| compound | symmetry | functional | remark | predicted energy band gap [eV] |
|---|---|---|---|---|
| Hg2HoS6Sb | P21/c | ML-hybrid DFT (HSE06) | 4f levels left out | 1.85 |